# A fitted model's guesses for possibly hypothetical materials (not simulated directly)

According to ML-r²SCAN and HSE06, GdPdBi (F4̄3m) has an electronic permittivity of 18.0.
According to an ML model of the study of adsorption in HSE06+D4 (starting from r²SCAN's structures), the (111̄) facet of C₆H₈N₄S (C2/c) has an adsorption energy of COOH by HSE06+D4 of 0.06 eV.